Within an ML model of a dielectric-dependent hybrid + spin-orbit coupling, KSb<sub>0.5</sub>Ta<sub>0.5</sub>O<sub>3</sub>/BaTi<sub>0.25</sub>Hf<sub>0.75</sub>O<sub>3</sub>, pseudomorphic on CaZrO<sub>3</sub>(001) (remark: this method failed a lab check) is found to have a conduction band step from the first layer to the second layer of -0.13 eV.
β-AlGa<sub>0.5</sub>In<sub>0.5</sub>O<sub>3</sub>/β-Al<sub>1.25</sub>In<sub>0.25</sub>Ga<sub>0.5</sub>O<sub>3</sub>, pseudomorphic on β-AlGaO<sub>3</sub>(−201) was studied in an ML model of a dielectric-dependent hybrid + spin-orbit coupling (remark: this method failed a lab check), where its conduction band step from the first layer to the second layer equals 0.55 eV.